Surrogate-model predictions

zinc-blende ZnS (F-43m), nearest-neighbor pair of Ta on the Zn site and Sn substituting for Zn; ML-predicted HSE06 (remark: shallow levels aren't counted); transition level for +3/+1 relative to the VBM: 1.47 eV